Approximate values from a learned model for possibly hypothetical materials:

When substitutional Ga on the Ge site in topaz-type Al2GeO4F2 is calculated with ML-HSE06 (remark: further charges may be stable), the transition level above valence band (0/-1) is 1.33 eV.
We ran ML-r²SCAN+rVV10 with HSE06 band edges on Si on V's site in V2CoGe2S9 (C2) (remark: further charges may be stable) and found that its transition level above valence band (0/-1) is 0.76 eV.
When substitutional Li on the Zn site in Zn8Se7S (No. 216) is calculated with ML-HSE06 (remark: further charges may be stable), the transition level above valence band (0/-1) is 0.08 eV.
We ran ML-r²SCAN with HSE06 band edges on an As interstitial in boron arsenide (BAs) (No. 186) (remark: further charges may be stable) and found that its transition level above valence band (0/-1) is 0.90 eV.
When substitutional N on the O site in Ca2Al2Hf2O9 (No. 60) is calculated with ML-r²SCAN with HSE06 band edges (remark: further charges may be stable), the transition level above valence band (0/-1) is 2.50 eV.
When substitutional Mn on the Sn site in SrSnTeO6 (No. 149) is calculated with ML-r²SCAN with HSE06 band edges (remark: further charges may be stable), the transition level above valence band (0/-1) is 3.49 eV.
We ran ML-DD-RSH-CAM on substitutional N on the Se site in silicon diselenide (SiSe2) (No. 14) (remark: further charges may be stable) and found that its transition level above valence band (0/-1) is 1.17 eV.
When interstitial H in TcI3 (P21/m) is calculated with ML-HSE06 (remark: further charges may be stable), the transition level above valence band (0/-1) is 1.00 eV.